Estimated by a model fitted to DFT

formula	symmetry	case	theory	result
Ga1 N1	-	pair made of a Be-for-Ga substitution and a Ta-for-Ga substitution	ML-predicted HSE06	binding energy (positive if they attract) (Be_Ga(-1) + Ta_Ga(+1) → Be_Ga–Ta_Ga(0)) 0.66 eV
beta-Ga₂O₃	-	pair made of a Ga-on-O antisite and a Ga vacancy	ML-estimated HSE06	binding energy (positive if they attract) (between neutral defects) 7.9 eV
sinoite (Si₂N₂O)	-	pair made of a Te-for-O substitution and H in an interstitial position	estimated HSE06	binding energy (positive if they attract) (Fermi level at mid-gap) 0.72 eV
Ge	-	pair made of Ga on a lattice site and Sb on a lattice site	surrogate HSE06	binding energy (positive if they attract) (Ga_Ge(-1) + Sb_Ge(+1) → Ga_Ge–Sb_Ge(0)) 0.44 eV
Ga1 P1	-	pair made of a La-for-Ga substitution and an O-for-P substitution	ML-predicted HSE06	binding energy (positive if they attract) (La_Ga(0) + O_P(-1) → La_Ga–O_P(-1)) 1.25 eV
α-SnO	P4/nmm	As on Sn's site next to In on Sn's site	surrogate HSE06	binding energy (positive if they attract) (Fermi level at the valence band's top) 0.3 eV
sapphire (Al₂O₃)	-	pair made of a N-for-O substitution and Be in an interstitial position	surrogate HSE06	binding energy (positive if they attract) (Fermi level at the valence band's top) -1.95 eV
m-HfO₂	-	pair made of a La-for-Hf substitution and N in an interstitial position	ML-predicted HSE06	binding energy (positive if they attract) (La_Hf(-1) + N_i(0) → La_Hf–N_i(-1)) 0.46 eV
Cu2 O1	Pn3̄m	pair made of a F-for-O substitution and a Re-for-Cu substitution	ML-estimated HSE06	binding energy (positive if they attract) (between neutral defects) 1.51 eV
Mg1 O1	-	pair made of C in an interstitial position and N in an interstitial position	estimated HSE06	binding energy (positive if they attract) (C_i(+1) + N_i(0) → C_i–N_i(+1)) 2.66 eV
monoclinic ZrO₂	P2₁/c	pair made of a Ba-for-Zr substitution and a W-for-Zr substitution	estimated HSE06	binding energy (positive if they attract) (Ba_Zr(-2) + W_Zr(+2) → Ba_Zr–W_Zr(0)) 1.21 eV
α-quartz SiO₂	-	pair made of a Ba-for-Si substitution and a Hf-for-Si substitution	ML-estimated HSE06	binding energy (positive if they attract) (between neutral defects) 1.18 eV
Si	-	pair made of As on a lattice site and Be in an interstitial position	estimated HSE06	binding energy (positive if they attract) (As_Si(+1) + Be_i(0) → As_Si–Be_i(+1)) 0.29 eV
bixbyite In2O3	Ia-3	Sb on In's site next to Sb on In's site	ML-HSE06	binding energy (positive if they attract) (Fermi level at the host's own trapped hole's level) -1.28 eV
In1 P1	-	pair made of a Ga-for-In substitution and a Mo-for-In substitution	ML-HSE06	binding energy (positive if they attract) (Ga_In(0) + Mo_In(+3) → Ga_In–Mo_In(+3)) -0.06 eV
InGaZnO4	P2/m	Mg on Zn's site next to P on O's site, an ordered alloy	ML-HSE06	binding energy (positive if they attract) (between neutral defects) -0.21 eV
4H-SiC	-	pair made of a Cl-for-C substitution and a F-for-C substitution	ML-estimated HSE06	binding energy (positive if they attract) (between neutral defects) 1.91 eV
Al1 As1	-	pair made of a Sn-for-Al substitution and a Ti-for-Al substitution	surrogate HSE06	binding energy (positive if they attract) (between neutral defects) 0.54 eV
Cd1 Te1	-	pair made of a F-for-Te substitution and Li in an interstitial position	surrogate HSE06	binding energy (positive if they attract) (F_Te(-1) + Li_i(+1) → F_Te–Li_i(0)) 0.69 eV
h-BN	P63/mmc	As on N's site next to Ni on B's site	ML-estimated HSE06	binding energy (positive if they attract) (Fermi level at the conduction band's bottom) 1.62 eV
diamond (C)	-	pair made of Ga on a lattice site and Li in an interstitial position	ML-estimated HSE06	binding energy (positive if they attract) (Ga_C(0) + Li_i(+1) → Ga_C–Li_i(+1)) 1.25 eV
rhombohedral LaAlO₃	R3̄c	pair made of a B-for-Al substitution and a Se-for-O substitution	ML-HSE06	binding energy (positive if they attract) (B_Al(0) + Se_O(+4) → B_Al–Se_O(+4)) 1.95 eV
As1 Ga1	-	pair made of a Mg-for-Ga substitution and Co in an interstitial position	ML-estimated HSE06	binding energy (positive if they attract) (between neutral defects) 1.82 eV
HfZrO4	Pc	Be on Zr's site next to interstitial O, an ordered alloy	surrogate HSE06	binding energy (positive if they attract) (Be_Zr(-2) + O_i(0) → Be_Zr–O_i(-2)) 0.9 eV